ML-HSE06 + spin-orbit coupling predicts that the junction between In0.0625Al0.625Ga0.3125N and MgxZn1−xO (x = 0.1875) grown on In0.3125Al0.6875N(10−10) (remark: this method failed a lab check) has a CBM of Mg0.1875Zn0.8125O relative to In0.0625Al0.625Ga0.3125N of -0.54 eV. ML-HSE06 + spin-orbit coupling predicts that the junction between MgSe and GaxAl1−xAs (x = 0.75) grown on GaSb(001) (remark: this method failed a lab check) has a CBM of Ga0.75Al0.25As relative to MgSe of -0.75 eV. ML-HSE06 + spin-orbit coupling gives the junction between AlAs and InxAl1−xAs (x = 0.25) grown on InP(001) (remark: this method failed a lab check) a CBM of In0.25Al0.75As relative to AlAs of 0.19 eV. ML-HSE06 + spin-orbit coupling gives the junction between Si and Hg0.3125Zn0.6875S0.0625Se0.9375 grown on Si0.25Ge0.75(001) (remark: this method failed a lab check) a CBM of Hg0.3125Zn0.6875S0.0625Se0.9375 relative to Si of 0.06 eV.